Predictions of a model fitted to DFT for known or invented materials:

With ML-r2SCAN+rVV10, we obtain for a film of Rh(111) on Ti2N(101) (remark: this method failed a lab check) an ideal work of separation of 4.29 J/m2.

With ML-r2SCAN+rVV10, we obtain for a film of CuZn(110) on Pt2Si(100) (remark: this method failed a lab check) an ideal work of separation of 3.01 J/m2.